Formula & Functional & Remark & Interface separation energy [J m⁻²] \\
\hline
Mn5Si3-type Ti$_{5}$Si$_{3}$(10$\bar{1}$0) on top of rhombohedral LaCuO$_{2}$(01$\bar{1}$2) & ML-r2SCAN+rVV10 & this method failed a lab check & 2.50 \\
trigonal CaZn$_{2}$P$_{2}$(0001) on top of orthorhombic LaAsTe(101) & ML-r2SCAN+rVV10 & this method failed a lab check & 0.64 \\
tetragonal Ni$_{3}$P(110) on top of hexagonal Hf$_{5}$Al$_{3}$N(10$\bar{1}$0) & ML-r2SCAN+rVV10 & this method failed a lab check & 3.49 \\
α-Ga(111) on top of orthorhombic BaPd(010) & ML-r2SCAN+rVV10 & this method failed a lab check & 1.46 \\
hexagonal ZnO(10$\bar{1}$0) on top of tetragonal InGaP$_{2}$(112) [zincblende (110)] & ML-r2SCAN+rVV10 & this method failed a lab check & 1.16 \\
P-3m1 ZrS2(0001) on Pnnm Zr2Se(010) & ML-r2SCAN+rVV10 & this method failed a lab check & 1.82 \\
P4/nmm LaCuOSe(100) on P63/mmc Hf2S(0001) & ML-r2SCAN+rVV10 & this method failed a lab check & 2.40 \\
hexagonal WC(11$\bar{2}$0) on top of hexagonal BeO(10$\bar{1}$0) & ML-r2SCAN+rVV10 & this method failed a lab check & 1.30 \\